{"formula": "MgFe2PdO6(010) surface", "sg": "No. 33", "xc": "ML-r2SCAN+U", "valence band maximum below the vacuum level [eV]": 6.3}
{"formula": "Eu2Ir2O7", "sg": "C2/m", "case": "(110) surface", "xc": "ML-r2SCAN", "valence band maximum below the vacuum level [eV]": 4.7}
{"formula": "CuGaFeO4", "sg": "P4122", "case": "(110) surface", "xc": "ML-r2SCAN+U", "valence band maximum below the vacuum level [eV]": 5.7}
{"formula": "Pa3N5(130) surface", "sg": "No. 63", "xc": "ML-r2SCAN+rVV10", "valence band maximum below the vacuum level [eV]": 4.3}
{"formula": "RbCl(113) surface", "sg": "No. 129", "xc": "ML-r2SCAN", "valence band maximum below the vacuum level [eV]": 6.0}
{"formula": "SrGeTeO6", "sg": "P312", "case": "(2-1-13) surface", "xc": "ML-r2SCAN", "valence band maximum below the vacuum level [eV]": 6.8}
{"formula": "SnVO(PO4)", "sg": "P-1", "case": "(011) surface", "xc": "ML-r2SCAN+U", "valence band maximum below the vacuum level [eV]": 4.9}
{"formula": "Dy3GaS6(010) surface", "sg": "No. 36", "xc": "ML-r2SCAN", "remark": "4f levels left out", "valence band maximum below the vacuum level [eV]": 6.2}
{"formula": "Be10Si3O16", "sg": "P-4", "case": "(101) surface", "xc": "ML-r2SCAN", "valence band maximum below the vacuum level [eV]": 7.4}
{"formula": "KMnO2(102) surface", "sg": "No. 11", "xc": "ML-r2SCAN+U+rVV10", "valence band maximum below the vacuum level [eV]": 3.1}
{"formula": "GaBP2(111) surface", "sg": "No. 115", "xc": "ML-r2SCAN+rVV10", "valence band maximum below the vacuum level [eV]": 5.4}
{"formula": "LaI2Br", "sg": "Cmcm", "case": "(201) surface", "xc": "ML-r2SCAN+rVV10", "valence band maximum below the vacuum level [eV]": 6.6}